Estimated by a model fitted to DFT

Compound & Theory & Remark & Interfacial work of separation [J/m²] \\
\hline
P63/mmc Mg(0001) on P63/mmc Ho(10-11) & surrogate r2SCAN+rVV10 & - & 1.74 \\
Nb3Si2(100) (P4/mbm) on top of Nb3S4(10-10) (P6_3/m) & surrogate r2SCAN+rVV10 & - & 2.99 \\
niobium carbide (100) (Fm-3m) on top of TmTl(111) (Pm-3m) & surrogate r2SCAN+rVV10 & - & 1.87 \\
NbGa3(001) (I4/mmm) on top of barium hexafluorogermanate (01-12) (R-3m) & surrogate r2SCAN+rVV10 & this method failed a lab check: work of separation & 0.43 \\
I4/mmm Bi2O2Te(103) on Pm-3m CsCl(110) & surrogate r2SCAN+rVV10 & - & 0.36 \\
Nb3Al2C(110) (P4_132) on top of zirconia(110) (Pca2_1) & surrogate r2SCAN+rVV10 & this method failed a lab check: work of separation & 2.39 \\
LaGa2(0001) (P6/mmm) on top of Hf2N2S(0001) (P-3m1) & surrogate r2SCAN+rVV10 & this method failed a lab check: work of separation & 1.98 \\
Pna21 BiInO3(010) on P-4m2 InGaAs2(112) [zincblende (110)] & surrogate r2SCAN+rVV10 & - & 1.34 \\
NbRu(110) (P4/mmm) on top of cadmium sulfide (11-20) (P6_3mc) & surrogate r2SCAN+rVV10 & this method failed a lab check: work of separation & 2.2 \\
lanthanum gallate (100) (Pnma) on top of lanthanum tantalate (100) (P2_1/c) & surrogate r2SCAN+rVV10 & - & 1.58 \\
KAs(010) (P2_12_12_1) on top of copper indium sulfide (101) (I-42d) & surrogate r2SCAN+rVV10 & - & 0.47 \\
ErMg(111) (Pm-3m) on top of boron nitride (110) (F-43m) & surrogate r2SCAN+rVV10 & this method failed a lab check: work of separation & 1.93 \\
barium stannate (110) (Pm-3m) on top of KPrS2(10-14) (R-3m) & surrogate r2SCAN+rVV10 & - & 0.93 \\
chromium aluminum carbide (0001) (P6_3/mmc) on top of FeCo(110) (Pm-3m) & surrogate r2SCAN+rVV10 & - & 5.58 \\
boron subarsenide (10-11) (R-3m) on top of potassium bismuth sulfide (10-14) (R-3m) & surrogate r2SCAN+rVV10 & - & 1.06 \\
tungsten monoboride (112) (I4_1/amd) on top of dysprosium dihydride (111) (Fm-3m) & surrogate r2SCAN+rVV10 & - & 2.71 \\
P6/mmm SrAg5(0001) on Pbam Ca2SnO4(010) & surrogate r2SCAN+rVV10 & this method failed a lab check: work of separation & 1.8 \\
Cmcm Pd3S(110) on Fd-3m PrPt2(110) & surrogate r2SCAN+rVV10 & - & 3.29 \\
osmium(10-11) (P6_3/mmc) on top of beryllium oxide (10-10) (P6_3mc) & surrogate r2SCAN+rVV10 & this method failed a lab check: work of separation & 1.48 \\
Sb2Te(0001) (P-3m1) on top of nickel tungstate (120) (P2/c) & surrogate r2SCAN+rVV10 & this method failed a lab check: work of separation & 0.53 \\
niobium arsenide (001) (I4_1md) on top of Co2MnSi(110) (Fm-3m) & surrogate r2SCAN+rVV10 & - & 4.3 \\
Ce(111) on TiAl-ended Ti3AlN(001) (antiperovskite structure) & surrogate r2SCAN+rVV10 & this method has passed no lab check, and failed one on pairs that react & 2.53 \\
actinium(110) (Fm-3m) on top of AgScSe2(10-10) (P-3m1) & surrogate r2SCAN+rVV10 & this method failed a lab check: work of separation & 2.02 \\
Im-3m Na(111) on P4/mbm V3B2(110) & surrogate r2SCAN+rVV10 & - & 1.71 \\
beryllium silicon nitride (010) (Pna2_1) on top of zinc metasilicate (110) (C2/c) & surrogate r2SCAN+rVV10 & - & 1.56 \\
Pt3Si(110) (C2/m) on top of ZrW2(111) (Fd-3m) & surrogate r2SCAN+rVV10 & - & 5.72 \\
holmium monosulfide (100) (Fm-3m) on top of zirconium tritelluride (10-1) (P2_1/m) & surrogate r2SCAN+rVV10 & - & 1.07 \\
gold(100) (Fm-3m) on top of trinickel silicide (110) (Pm-3m) & surrogate r2SCAN+rVV10 & - & 3.27 \\
potassium(110) bonded to molybdenum monoboride (112) (α-MoB type) & surrogate r2SCAN+rVV10 & this method has passed no lab check, and failed one on pairs that react & 1.24 \\
rhodium(III) sulfide (010) (Pbcn) on top of cadmium sulfide (110) (F-43m) & surrogate r2SCAN+rVV10 & - & 0.86 \\
TiTc(110) (Pm-3m) on top of lanthanum aluminate (11-20) (R-3c) & surrogate r2SCAN+rVV10 & this method failed a lab check: work of separation & 2.08 \\
zirconium dodecaboride (100) (Fm-3m) on top of nickel diantimonide (010) (Pnnm) & surrogate r2SCAN+rVV10 & - & 1.44 \\